ML estimates.

With ML-HSE, we obtain for a titanium vacancy (V_Ti) in CaTiO3 (space group R3c) (remark: further charges may be stable) a transition level ε(0/-1) measured from the VBM of 1.71 eV.
With ML-HSE06+SOC, we obtain for the In0.625Al0.1875Ga0.1875As/Al0.4375Ga0.5625As0.5625P0.4375 heterojunction grown on Al0.25Ga0.75P(001) (remark: this method failed a lab check) an Ev(In0.625Al0.1875Ga0.1875As) - Ev(Al0.4375Ga0.5625As0.5625P0.4375) of 0.65 eV.
Calculations on melt-quenched amorphous silicon aluminum lanthanum oxynitride (Al/(Si+Al+La) = 0.27, La/(Si+Al+La) = 0.07, N/(N+O) = 0.21) with ML-r²SCAN (remark: a learned potential made the glass) yield an E_form of -2.58 eV/atom.
Calculations on a-Nb0.73B0.23Zr0.04 with ML-r²SCAN (remark: a learned potential made the glass) yield a density ρ of 7.69 g/cc.
With ML-r²SCAN, we obtain for Nb4In27B3SbPC2 (space group Cm) a formation enthalpy of -0.07 eV/atom.
With ML-HSE06+SOC, we obtain for In0.125Al0.8125Ga0.0625As/Si0.0625Ge0.84375Sn0.09375 on Ge0.9Sn0.1(001) (remark: this method failed a lab check) an Ev(In0.125Al0.8125Ga0.0625As) - Ev(Si0.0625Ge0.84375Sn0.09375) of -1.07 eV.
Calculations on NiSi6Ga5 (space group Immm) with ML-r²SCAN yield a compression modulus of 92 GPa.
Calculations on Ca3Au2Si4 (space group C2/m) with ML-r²SCAN yield a formation enthalpy of -0.67 eV/atom.
With ML-r²SCAN, we obtain for PbBiO(AsO4) (space group P-1) an ε_inf of 4.38.
Calculations on ZrTe3 (001) on an IrAs3 (100) substrate with ML-r2SCAN+rVV10 (remark: this method failed a lab check) yield a work of interfacial separation of 0.61 J m⁻².
Calculations on Sc5Ir2C2 (space group Pbam) with ML-r²SCAN yield a predicted electronic band gap of 0.00 eV.
With ML-r²SCAN, we obtain for SiO2–Y2O3–TiO2–La2O3 glass (81.8 mol% SiO2, 6.1 mol% Y2O3, 7.7 mol% TiO2, 4.4 mol% La2O3) (remark: a learned potential made the glass) a predicted energy gap including band tails of 3.66 eV.
With ML-r2SCAN+rVV10, we obtain for amorphous La69Ca31 oxynitride with 37% N (remark: a learned potential made the glass) an E-modulus of 64 GPa.
Calculations on the AlSb0.3125As0.6875/In0.1875Al0.1875Ga0.625As heterojunction grown on Si0.25Ge0.75(001) with ML-HSE06+SOC (remark: this method failed a lab check) yield an Ev(AlAs0.6875Sb0.3125) - Ev(In0.1875Al0.1875Ga0.625As) of 0.08 eV.
Calculations on a (151) slab of MgIr2Al3 (space group Cmmm) with ML-r²SCAN yield a work function Φ of 4.19 eV.
With ML-r2SCAN+rVV10 with HSE06 band edges, we obtain for Pt (111) on top of SiO2 (0001) (quartz type) an n-type barrier height of 3.51 eV.